Machine-learning estimates for real and hypothetical materials (not calculations):

With ML-r²SCAN+U, we obtain for RbCuYF6 (space group Imma) a m_e* of 13 mₑ.